1. cubic ZnS(110)/CaS(100) interface: ML-r2SCAN+rVV10 interface dipole Δ 1.41 eV
2. GaPO4(10-10)/AgInS2(110) interface: ML-r2SCAN+rVV10 interface dipole Δ 0.49 eV
3. P21/c BaO2H2(001) on C2/m Ga2O3(100): ML-r2SCAN+rVV10 interface dipole Δ -2.17 eV
4. NaCl(100)/CaGa2As2(10-14) interface: ML-r2SCAN+rVV10 interface dipole Δ -1.01 eV
5. R-3m Bi(0001) on P63/mmc MoSe2(0001): ML-r2SCAN+rVV10 interface dipole Δ -0.27 eV
6. Bi2O2S(110)/CoAsS(120) interface: ML-r2SCAN+rVV10 interface dipole Δ -1.09 eV
7. CaGa4O7(100)/MoO3(100) interface: ML-r2SCAN+rVV10 interface dipole Δ 0.04 eV
8. MgTe(11-20)/MgAl2O4(110) interface, lattice match 2: ML-r2SCAN+rVV10 interface dipole Δ 0.91 eV
9. Cu(111)/Ge3N4(10-10) interface: ML-r2SCAN+rVV10 interface dipole Δ 0.04 eV
10. ZrSe3(001)/CrSi2(10-10) interface: ML-r2SCAN+rVV10 interface dipole Δ 1.39 eV
11. PbCl2(100)/hexagonal MoTe2(0001) interface: ML-r2SCAN+rVV10 interface dipole Δ 0.17 eV
12. TiAl3(001)/trigonal SiO2(10-10) interface: ML-r2SCAN+rVV10 interface dipole Δ -1.36 eV